Learned estimates of DFT results for possibly hypothetical materials (not calculations):

Compound, Theory, Remark, Formation energy [eV atom⁻¹]
amorphous Si95Sc5 oxide, ML-r²SCAN, a learned potential made the glass, -2.9
amorphous Y50As50 oxynitride with 22% N, ML-r²SCAN, a learned potential made the glass, -2.5
amorphous As77Al19Ti4 oxide, ML-r²SCAN, a learned potential made the glass, -2.1
"melt-quenched amorphous Ge–Te–Se (37 at.% Ge, 9 at.% Te and 54 at.% Se)", ML-r2SCAN+D3, a learned potential made the glass, -0.1
amorphous Ta46Si32Y14Zr8 oxynitride with 31% N, ML-r²SCAN, a learned potential made the glass, -2.4
amorphous Si67La33 oxynitride with 16% N, ML-r²SCAN, a learned potential made the glass, -2.9
"melt-quenched amorphous Ge–Se–S (20 at.% Ge, 31 at.% Se and 49 at.% S)", ML-r2SCAN+D3, a learned potential made the glass, -0.1
"melt-quenched amorphous Si–Sb–Te–Se (7 at.% Si, 15 at.% Sb, 52 at.% Te and 26 at.% Se)", ML-r2SCAN+D3, a learned potential made the glass, 0.0